RbAuI2 in R-3m by ML-r²SCAN+rVV10 shifted to the HSE06 gap => estimated offset of the absorption onset above the band gap 0.684 eV
ZnInGaTe4 in I-4 by ML-r²SCAN+rVV10 and r²SCAN => max. longitudinal piezo coefficient e 0.12 C/m²
Ba2Ho2CuTe8 in R3m by ML-r2SCAN meta-GGA => avg. Im ε_inter for λ from 800 to 2500 nm 9.1
Ti3Nb2C4 in C2/m by ML-r2SCAN meta-GGA => imaginary part of the dielectric function at 633 nm 19.9
W3Cr in I4/mmm by ML-r2SCAN meta-GGA => phonon band centre 186 1/cm
Ba9BiPd2Pt5 in P31m by ML-r2SCAN meta-GGA => transverse speed of sound 1.31 km/s
EuRhGe4Si2 in P4/mmm by ML-r2SCAN meta-GGA => DOS(EF) 0.340 per eV per atom
Ti3Ir4Mn8 in Fm-3m by ML-r2SCAN meta-GGA => universal anisotropy index (5G_V/GR + KV/KR − 6) 0.270
BaCa2Pt in Cmcm by ML-r²SCAN+rVV10 => wavelength of the dip in R(λ) 409 nm
Pd3IrTe8 in C2/m by ML-r²SCAN+rVV10 => theoretical density 8.68 g/cm3
V2Pd9Sc in P4/mmm by ML-r2SCAN meta-GGA => theoretical density 10.3 g/cm3
KTl2BiBr3Cl3 in C2/c by ML-r²SCAN+rVV10 => atomisation energy per atom including spin-orbit effects 2.64 eV atom⁻¹
NaO(10-10) (P-62m) on top of Lu2O3(100) (Ia-3) by ML-r²SCAN+rVV10 => minimum distance across the interface d_min 2.06 Å
Sr3NiGa in C2/m by ML-r2SCAN meta-GGA => current spin polarisation P -1 %
TiRhPtHf in Pmmm by ML-r2SCAN meta-GGA => DOS(EF) 0.76 per eV per atom
NbNiCuZn in P4mm by ML-r2SCAN meta-GGA => universal anisotropy index (5G_V/GR + KV/KR − 6) 2.48
Ba6PdAu2 in P21/c by ML-r2SCAN meta-GGA => avg. Im ε_inter for λ from 800 to 2500 nm 28.1
Ba3Mn3Ga3Se10 in Fdd2 by ML-r²SCAN+rVV10 shifted to the HSE06 gap => limiting efficiency of a 0.5-micrometre-thick solar cell based on the direct absorption spectrum 6.3 %
CuInO(AsO4) in Pnma by ML-r2SCAN meta-GGA => zero-point energy 70.0 meV/atom
V(110) in contact with YTaO4(010) (M′-fergusonite type) by ML-r²SCAN+rVV10 (remark: this method failed a lab check) => effective work of adhesion min(W_sep, 2γ_metal) 1.99 J/m²
YAgZn in C2/m by ML-r2SCAN meta-GGA => maximum ρλ over the transport axes 19.9 ×10⁻¹⁶ Ω m²
Zn2(LaO3)(OH) in P21, at 300 K by ML-r2SCAN meta-GGA => median speed of heat-carrying phonons 2.36 km/s
Cs3InGa8 in I-4m2 by ML-r2SCAN meta-GGA => dimensionless Fröhlich coupling strength for electrons 0.145
SnVO4 in Cmmm, (100) surface by ML-r²SCAN+U => estimated Eg(surface) 0.57 eV
TaHf2Sn in Cmcm by ML-r2SCAN meta-GGA => spectral width of the indefinite-permittivity range 0.000 eV
Hf8MnZn5Ga in Immm by ML-r2SCAN meta-GGA => ħω_p,min 1.54 eV
defect chalcopyrite HgAl2S4 by ML-r2SCAN meta-GGA => bulk-to-shear modulus ratio 1.88
MnPd2O4 in Pnma by ML-r²SCAN+U => maximum on-site magnetic moment 4.0 μ_B
K2RhOF5 in Cmcm by ML-r²SCAN+rVV10 and HSE06 => band strength A of the most intense IR absorption 384 km/mol
LaSc3Al8 in R3m by ML-r2SCAN meta-GGA => volume per atom 19.1 Å³/atom
MgYRh4Ga2 in P4/mmm by ML-r2SCAN meta-GGA => C13 113 GPa
CaMgAsI in R-3m by ML-r²SCAN + spin-orbit coupling => electronic band gap at the r2SCAN+SOC level 2.17 eV